1. interface of LaAlO₃ with NaSbO₃ on LSAT(001): an ML model of a dielectric-dependent hybrid with spin–orbit coupling (remark: this method failed a lab check) VBO (LaAlO₃ relative to NaSbO₃) 0.81 eV
2. interface of β-AlGa₀.₇₅In₀.₂₅O₃ with β-Al₀.₇₅In₀.₅Ga₀.₇₅O₃ on β-Al₀.₅Ga₁.₅O₃(−201): an ML model of a dielectric-dependent hybrid with spin–orbit coupling (remark: this method failed a lab check) VBO (β-AlIn₀.₂₅Ga₀.₇₅O₃ relative to β-Al₀.₇₅In₀.₅Ga₀.₇₅O₃) -0.37 eV
3. β-In0.5Ga1.5O3/β-AlIn0.25Ga0.75O3 on β-Al0.5In0.25Ga1.25O3(001): an ML model of a dielectric-dependent hybrid with spin–orbit coupling (remark: this method failed a lab check) VBO (β-In₀.₅Ga₁.₅O₃ relative to β-AlIn₀.₂₅Ga₀.₇₅O₃) 0.25 eV
4. interface of KTaO₃ with BaGe₀.₂₅Zr₀.₇₅O₃ on SrSnO₃(001): an ML model of a dielectric-dependent hybrid with spin–orbit coupling (remark: this method failed a lab check) VBO (KTaO₃ relative to BaZr₀.₇₅Ge₀.₂₅O₃) 0.21 eV
5. interface of KSb₀.₂₅Nb₀.₇₅O₃ with Ba₀.₅Pb₀.₅Zr₀.₅Sn₀.₅O₃ on SrTiO₃(001): an ML model of a dielectric-dependent hybrid with spin–orbit coupling (remark: this method failed a lab check) VBO (KNb₀.₇₅Sb₀.₂₅O₃ relative to Ba₀.₅Pb₀.₅Zr₀.₅Sn₀.₅O₃) -0.80 eV
6. interface of β-Ga₁.₅Al₀.₅O₃ with β-Al₀.₅In₀.₂₅Ga₁.₂₅O₃ on β-Al₁.₅Ga₀.₅O₃(001): an ML model of a dielectric-dependent hybrid with spin–orbit coupling (remark: this method failed a lab check) VBO (β-Al₀.₅Ga₁.₅O₃ relative to β-Al₀.₅In₀.₂₅Ga₁.₂₅O₃) -0.12 eV
7. Ba0.5Pb0.5HfO3/BiScO3 on BiYO3(001): an ML model of a dielectric-dependent hybrid with spin–orbit coupling (remark: this method failed a lab check) VBO (Ba₀.₅Pb₀.₅HfO₃ relative to BiScO₃) -0.24 eV
8. interface of LaAlO₃ with CaTi₀.₇₅Sn₀.₂₅O₃ on NaTaO₃(001): an ML model of a dielectric-dependent hybrid with spin–orbit coupling (remark: this method failed a lab check) VBO (LaAlO₃ relative to CaSn₀.₂₅Ti₀.₇₅O₃) 0.17 eV
9. CaZrO3/Ca0.5Pb0.5SnO3 on PrScO3(001): an ML model of a dielectric-dependent hybrid with spin–orbit coupling (remark: this method failed a lab check) VBO (CaZrO₃ relative to Ca₀.₅Pb₀.₅SnO₃) -1.17 eV
10. interface of Sr₀.₅Ba₀.₅TiO₃ with NaSbO₃ on KTa₀.₅Nb₀.₅O₃(001): an ML model of a dielectric-dependent hybrid with spin–orbit coupling (remark: this method failed a lab check) VBO (Ba₀.₅Sr₀.₅TiO₃ relative to NaSbO₃) 0.87 eV
11. interface of PbTiO₃ with NaNbO₃ on LaAl₀.₇₅Ga₀.₂₅O₃(001): an ML model of a dielectric-dependent hybrid with spin–orbit coupling (remark: this method failed a lab check) VBO (PbTiO₃ relative to NaNbO₃) 1.52 eV
12. interface of SrTi₀.₂₅Sn₀.₇₅O₃ with PbZrO₃ on KTaO₃(001): an ML model of a dielectric-dependent hybrid with spin–orbit coupling (remark: this method failed a lab check) VBO (SrSn₀.₇₅Ti₀.₂₅O₃ relative to PbZrO₃) -1.23 eV
13. interface of β-Al₀.₂₅In₀.₅Ga₁.₂₅O₃ with β-Ga₁.₇₅Al₀.₂₅O₃ on β-In₀.₂₅Ga₁.₇₅O₃(001): an ML model of a dielectric-dependent hybrid with spin–orbit coupling (remark: this method failed a lab check) VBO (β-Al₀.₂₅In₀.₅Ga₁.₂₅O₃ relative to β-Al₀.₂₅Ga₁.₇₅O₃) 0.09 eV
14. interface of Sr₀.₅Ba₀.₅HfO₃ with KNbO₃ on NdScO₃(001): an ML model of a dielectric-dependent hybrid with spin–orbit coupling (remark: this method failed a lab check) VBO (Ba₀.₅Sr₀.₅HfO₃ relative to KNbO₃) -0.44 eV
15. interface of Na₀.₅K₀.₅TaO₃ with SrHfO₃ on SrHfO₃(001): an ML model of a dielectric-dependent hybrid with spin–orbit coupling (remark: this method failed a lab check) VBO (K₀.₅Na₀.₅TaO₃ relative to SrHfO₃) 0.52 eV
16. PbZrO3/BaTiO3 on PbZrO3(001): an ML model of a dielectric-dependent hybrid with spin–orbit coupling (remark: this method failed a lab check) VBO (PbZrO₃ relative to BaTiO₃) 0.42 eV
17. interface of KTaO₃ with KSb₀.₅Ta₀.₅O₃ on LSAT(001): an ML model of a dielectric-dependent hybrid with spin–orbit coupling (remark: this method failed a lab check) VBO (KTaO₃ relative to KTa₀.₅Sb₀.₅O₃) 0.43 eV
18. interface of Ba₀.₅Ca₀.₅Sn₀.₅Ti₀.₅O₃ with PbTiO₃ on KNbO₃(001): an ML model of a dielectric-dependent hybrid with spin–orbit coupling (remark: this method failed a lab check) VBO (Ba₀.₅Ca₀.₅Sn₀.₅Ti₀.₅O₃ relative to PbTiO₃) -1.51 eV
19. interface of BaSnO₃ with Sr₀.₅Ba₀.₅HfO₃ on La₀.₅Bi₀.₅InO₃(001): an ML model of a dielectric-dependent hybrid with spin–orbit coupling (remark: this method failed a lab check) VBO (BaSnO₃ relative to Ba₀.₅Sr₀.₅HfO₃) -0.08 eV
20. β-Al1.25In0.5Ga0.25O3/β-Al1.5Ga0.5O3 on β-Al0.5Ga1.5O3(001): an ML model of a dielectric-dependent hybrid with spin–orbit coupling (remark: this method failed a lab check) VBO (β-Al₁.₂₅In₀.₅Ga₀.₂₅O₃ relative to β-Al₁.₅Ga₀.₅O₃) 0.30 eV
21. interface of β-Ga₁.₇₅In₀.₂₅O₃ with β-Al₁.₂₅In₀.₅Ga₀.₂₅O₃ on β-Al₀.₂₅Ga₁.₇₅O₃(001): an ML model of a dielectric-dependent hybrid with spin–orbit coupling (remark: this method failed a lab check) VBO (β-In₀.₂₅Ga₁.₇₅O₃ relative to β-Al₁.₂₅In₀.₅Ga₀.₂₅O₃) 0.11 eV
22. interface of KNbO₃ with SrTi₀.₅Sn₀.₅O₃ on Sr₀.₅Ca₀.₅SnO₃(001): an ML model of a dielectric-dependent hybrid with spin–orbit coupling (remark: this method failed a lab check) VBO (KNbO₃ relative to SrSn₀.₅Ti₀.₅O₃) 0.40 eV
23. interface of β-Ga₀.₇₅Al₁.₂₅O₃ with β-LuScO₃ on β-Al₀.₇₅In₀.₂₅GaO₃(−201): an ML model of a dielectric-dependent hybrid with spin–orbit coupling (remark: this method failed a lab check) VBO (β-Al₁.₂₅Ga₀.₇₅O₃ relative to β-LuScO₃) -0.80 eV
24. interface of AgSbO₃ with CaGeO₃ on LaScO₃(001): an ML model of a dielectric-dependent hybrid with spin–orbit coupling (remark: this method failed a lab check) VBO (AgSbO₃ relative to CaGeO₃) 0.67 eV
25. interface of Sr₀.₅Ba₀.₅TiO₃ with Sr₀.₅Ca₀.₅Zr₀.₅Hf₀.₅O₃ on SrTiO₃(001): an ML model of a dielectric-dependent hybrid with spin–orbit coupling (remark: this method failed a lab check) VBO (Ba₀.₅Sr₀.₅TiO₃ relative to Sr₀.₅Ca₀.₅Zr₀.₅Hf₀.₅O₃) 0.82 eV
26. interface of Pb₀.₅Sr₀.₅SnO₃ with Ca₀.₅Sr₀.₅HfO₃ on KTaO₃(001): an ML model of a dielectric-dependent hybrid with spin–orbit coupling (remark: this method failed a lab check) VBO (Sr₀.₅Pb₀.₅SnO₃ relative to Sr₀.₅Ca₀.₅HfO₃) 0.97 eV
27. interface of NaSb₀.₅Ta₀.₅O₃ with BaGe₀.₇₅Ti₀.₂₅O₃ on GdScO₃(001): an ML model of a dielectric-dependent hybrid with spin–orbit coupling (remark: this method failed a lab check) VBO (NaTa₀.₅Sb₀.₅O₃ relative to BaTi₀.₂₅Ge₀.₇₅O₃) -0.67 eV
28. interface of Sr₀.₅Pb₀.₅Sn₀.₇₅Ti₀.₂₅O₃ with Ag₀.₅K₀.₅NbO₃ on K₀.₅Ag₀.₅NbO₃(001): an ML model of a dielectric-dependent hybrid with spin–orbit coupling (remark: this method failed a lab check) VBO (Sr₀.₅Pb₀.₅Sn₀.₇₅Ti₀.₂₅O₃ relative to K₀.₅Ag₀.₅NbO₃) 0.36 eV
29. interface of KNb₀.₇₅Ta₀.₂₅O₃ with Pb₀.₅Sr₀.₅SnO₃ on Ca₀.₅Pb₀.₅HfO₃(001): an ML model of a dielectric-dependent hybrid with spin–orbit coupling (remark: this method failed a lab check) VBO (KTa₀.₂₅Nb₀.₇₅O₃ relative to Sr₀.₅Pb₀.₅SnO₃) -0.29 eV
30. interface of β-Ga₁.₇₅In₀.₂₅O₃ with β-Al₀.₂₅In₀.₅Ga₁.₂₅O₃ on β-AlIn₀.₂₅Ga₀.₇₅O₃(001): an ML model of a dielectric-dependent hybrid with spin–orbit coupling (remark: this method failed a lab check) VBO (β-In₀.₂₅Ga₁.₇₅O₃ relative to β-Al₀.₂₅In₀.₅Ga₁.₂₅O₃) -0.20 eV
31. PbHfO3/Ca0.5Pb0.5TiO3 on PbHfO3(001): an ML model of a dielectric-dependent hybrid with spin–orbit coupling (remark: this method failed a lab check) VBO (PbHfO₃ relative to Ca₀.₅Pb₀.₅TiO₃) -0.26 eV
32. BaZrO3/SrZr0.5Hf0.5O3 on AmScO3(001): an ML model of a dielectric-dependent hybrid with spin–orbit coupling (remark: this method failed a lab check) VBO (BaZrO₃ relative to SrZr₀.₅Hf₀.₅O₃) 0.13 eV